Surrogate-model predictions

Task: estimate the ML-predicted r2SCAN+rVV10 result for the Ag(111)–LiCl(001) interface (remark: this method failed a lab check: a work of adhesion's change between two substrates).
Answer: ideal work of separation 0.37 J m⁻²

Task: estimate the ML-predicted r2SCAN+rVV10 result for I4/mmm Ba4Sb2O(001) on Fm-3m Mg2Si(111).
Answer: ideal work of separation 0.82 J m⁻²

Task: estimate the ML-predicted r2SCAN+rVV10 result for a B2 VTc(110)/tetragonal AgGaS2(101) junction (remark: this method failed a lab check: work of separation).
Answer: ideal work of separation 2.47 J m⁻²

Task: estimate the ML-predicted r2SCAN+rVV10 result for a tetragonal FePt(101)/orthorhombic YGe(111) junction.
Answer: ideal work of separation 2.76 J m⁻²

Q: What does ML-predicted r2SCAN+rVV10 give for a fcc Pt(110)/tetragonal InGaAs2(112) [zincblende (110)] junction (remark: this method failed a lab check: work of separation)?
A: The ideal work of separation is 3.03 J m⁻².

Q: What does ML-predicted r2SCAN+rVV10 give for a cubic ZrC(100)/trigonal MgBr2(0001) junction (remark: this method failed a lab check: work of separation)?
A: The ideal work of separation is 0.36 J m⁻².

Task: estimate the ML-predicted r2SCAN+rVV10 result for I4/m Ti5Se4(110) on P63/mmc Ru2B3(10-12).
Answer: ideal work of separation 2.01 J m⁻²

Task: estimate the ML-predicted r2SCAN+rVV10 result for a monoclinic TaSe3(001)/orthorhombic Si2N2O(110) junction (remark: this method failed a lab check: work of separation).
Answer: ideal work of separation 0.5 J m⁻²

Q: What does ML-predicted r2SCAN+rVV10 give for a cubic LaRh2(110)/bcc Ta(110) junction?
A: The ideal work of separation is 4.38 J m⁻².

Q: What does ML-predicted r2SCAN+rVV10 give for P4/mmm FePt(001) on Fm-3m RbBr(110) (remark: this method failed a lab check: work of separation)?
A: The ideal work of separation is 0.44 J m⁻².

Q: What does ML-predicted r2SCAN+rVV10 give for a L10 NbIr(101)/delafossite PtCoO2(0001) junction?
A: The ideal work of separation is 6.71 J m⁻².

Q: What does ML-predicted r2SCAN+rVV10 give for a tetragonal LaCuOSe(102)/tetragonal Sr3Ti2O7(001) junction?
A: The ideal work of separation is 0.95 J m⁻².